# A fitted model's guesses for real and hypothetical materials

crystalline Ga3Al on amorphous Al2O3 with 4.5 O/nm² between them by ML-r2SCAN meta-GGA (remark: a learned potential made the glass) => work of separation W_sep without relaxation 2.6 J/m2
Ca3CoRhO6 (calcium cobalt rhodium oxide) (space group C2/c), calculated at 300 K by ML-r2SCAN+U => lattice thermal conductivity without isotope scattering 2.3 W/mK
Hf2Ni in contact with ZnO(0001) by ML-r2SCAN meta-GGA => interfacial energy γ -5.7 J/m2
Hf3Mg4Ta9Co2 (space group C2/m) by ML-r2SCAN meta-GGA => bulk modulus B 115 GPa
amorphous P8Se51Te41 by ML-r2SCAN+rVV10 (remark: a learned potential made the glass) => formation energy 0.1 eV/atom
Ni29Ir2O32 (nickel iridium oxide) (space group C2/m), H interstitial by ML-r2SCAN+rVV10 with HSE06 band edges (remark: further charges may be stable) => (0/-1) level relative to the valence band maximum 2.3 eV
MgIr2Be2 intermetallic (space group P4/mbm), (100) face by ML-r2SCAN meta-GGA => work function Φ 4.1 eV
FeF (iron fluoride) (space group P2_1/m) by ML-r2SCAN+rVV10 (remark: without LO-TO splitting) => top zone-centre optical mode 421 cm^-1
LaZn7 (space group Immm), (013) surface by ML-r2SCAN meta-GGA => r²SCAN adsorption energy of N -0.8 eV
Sr0.5Ca0.5Hf0.25Sn0.75O3–Sr0.5Pb0.5SnO3 heterointerface, pseudomorphic on PbHf0.75Sn0.25O3(001) by an ML model of a dielectric-dependent hybrid+SOC (remark: this method failed a lab check) => Ev(first layer) - Ev(second layer) -1.0 eV
Zr(0001) bonded to corundum-structured Al2O3(0001) by ML-r2SCAN+rVV10 with HSE06 band edges => n-type SBH 3.9 eV
Sr7Pd5 intermetallic (space group C2/m) by ML-r2SCAN meta-GGA => bulk modulus B 32 GPa
Fe1 La1 P1 Rh2 Ru1 (space group Pm) by ML-r2SCAN meta-GGA => formation energy from the elements -0.7 eV/atom
Li2ZrMn2TeF16 (space group Cmm2) by ML-r2SCAN+U => electron band mass 7 m₀
AlP–GaAs0.25P0.625Sb0.125 heterointerface, pseudomorphic on AlAs0.625P0.375(001) by ML-HSE06+SOC (remark: this method failed a lab check) => Ec(second layer) - Ec(first layer) 0.7 eV
B4 Cu1 Ni1 Os4 (space group I-43m) by ML-r2SCAN meta-GGA => formation energy from the elements 0.0 eV/atom
Zr2Pd in contact with CdS(000-1) by ML-r2SCAN meta-GGA => interfacial energy γ -1.1 J/m2
R-3m NaYS2(0001) on Fm-3m Mg2Ge(111) by ML-r2SCAN+rVV10 with HSE06 band edges => Ev(film) - Ev(substrate) -2.9 eV
a-Zr–Nb–Si–O (24 at.% Zr, 5.2 at.% Nb, 3.2 at.% Si and 67.5 at.% O) by ML-r2SCAN+rVV10 (remark: a learned potential made the glass) => Young's modulus (Y) 122 GPa
MoTc4Si3 (space group C2/m), (001) surface by ML-r2SCAN meta-GGA => surface energy per unit area 2.2 J/m2
a-GaCH (atomic ratio Ga:C:H = 35:53:12, mass density 2.591 g cm⁻³) by ML-r2SCAN meta-GGA (remark: a learned potential made the glass) => static dielectric constant ε0 13
Ca5MgMn11BeP12 (space group P1) by ML-r2SCAN meta-GGA => electronic contribution to the dielectric constant from r2SCAN 11
InGaAs (In fraction 0.375)–In0.3125Al0.6875As0.25P0.75 heterointerface, pseudomorphic on GaAs(001) by ML-HSE06+SOC (remark: this method failed a lab check) => Ec(second layer) - Ec(first layer) 0.4 eV
K3Ti2Al5GeO15 (space group Cm) by ML-r2SCAN meta-GGA => electron band mass 9 m₀